Rough figures, taken from calculations and perturbed at random.

We report the approximate HSE06 metastable (+/2+) CTL above the VBM for a F substitutional on C (F_C) in 4H-carborundum as about 0.84 eV.
When the Ta-Zr pair (Ta_Hf–Zr_Hf) in polar orthorhombic hafnium(IV) oxide (Pca2₁, #29) is treated with approximate r2SCAN, the metastable (3−/2−) CTL above the VBM is about 4.8 eV.
Property: metastable (3−/2−) CTL above the VBM; system: the Al-W pair (Al_Hf–W_Hf) in ordered Hf₀.₅Zr₀.₅O₂ (Pc, #7, long-range-ordered alloy); approximate r2SCAN value: 4.29 eV.
Approximate r2SCAN | the Zr-Zr pair (Zr_Sc–Zr_Sc) in cubic scandium sesquioxide (Ia-3, #206) | metastable (+/2+) CTL above the VBM | about 4.01 eV
The metastable (3−/2−) CTL above the VBM for N on O's site next to a vacancy of Al in rhombohedral LaAlO3 (R-3c), according to approximate r2SCAN, is 1.4 eV.
We consider Ge on Si's site next to P on Si's site in beta-Si3N4 (P63/m) (remark: Ge_Si–P_Si(-3) has rearranged away from the named sites; some electrons of Ge_Si–P_Si(-3) may be the host's own), for which the approximate r2SCAN metastable (3−/2−) CTL above the VBM is about 4.0 eV.
For the Ca-Nb pair (Ca_Zr–Nb_Zr) in monoclinic zirconium(IV) oxide (remark: the host may rearrange around Ca_Zr–Nb_Zr(+1)), the approximate HSE06 metastable (0/+) CTL above the VBM is 1.09 eV.
The approximate r2SCAN prediction for the metastable (2−/−) CTL above the VBM of the Mg-vacancy pair (Mg_In–v_In) in indium monophosphide (remark: Mg_In–v_In can rearrange into a lower defect) is 0.44 eV.
If you need the metastable (0/+) CTL above the VBM for Be on C's site next to interstitial C in C (Fd-3m) (remark: Be_C–C_i(0) has rearranged away from the named sites), approximate r2SCAN gives 2.2 eV.
Q: What is the approximate r2SCAN metastable (5+/6+) CTL above the VBM for C on O's site next to F on O's site in HfO2 (Pca21) (remark: the host may rearrange around C_O–F_O(+5); C_O–F_O(+5) may not be converged)? A: about 0.82 eV.
For reference, the approximate r2SCAN metastable (2−/−) CTL above the VBM for the Al-Ga pair (Al_Hf–Ga_Hf) in ordered Hf₀.₅Zr₀.₅O₂ (Pc, #7, long-range-ordered alloy) is about 0.9 eV.
For the Al-F pair (Al_Si–F_O) in hafnium(IV) silicate (I4₁/amd, #141) (remark: Al_Si–F_O(-2) has rearranged away from the named sites; the host may rearrange around Al_Si–F_O(-2)), the metastable (2−/−) CTL above the VBM at the approximate HSE06 level of theory is 6.34 eV.
The approximate HSE06 number for the metastable (6+/7+) CTL above the VBM of C on O's site next to Nb on Hf's site in monoclinic HfO2 (P21/c) (remark: C_O–Nb_Hf(+7) may not be converged) is about 2.7 eV.
